Estimated by a model fitted to DFT

Task: estimate the ML-predicted HSE06 result for Ni on Al's site next to a vacancy of O in θ-Al2O3.
Answer: binding energy of the complex formed via Ni_Al(-1) + v_O(+2) → Ni_Al–v_O(+1) 2.02 eV

Q: What does estimated HSE06 give for substitutional Na on the Mo sublattice next to a vacant S site in 2H-MoS2 (P63/mmc)?
A: The binding energy with pair and constituents neutral is 1.68 eV.

Q: What does ML-HSE06 give for the Na_Ga-Nb_Zn complex in InGaZnO4 (P2/m) (an ordered alloy)?
A: The binding energy (attraction positive) for Na_Ga(-1) + Nb_Zn(+3) → Na_Ga–Nb_Zn(+2) is 1.35 eV.

Q: What does ML-predicted HSE06 give for Fe replacing a Zr atom beside B at a Hf site in Hf0.5Zr0.5O2 in hafnia's polar orthorhombic form, with Hf and Zr in alternate (001) planes?
A: The binding energy (positive if they attract) (B_Hf(-2) + Fe_Zr(-2) → B_Hf–Fe_Zr(-4)) is -0.07 eV.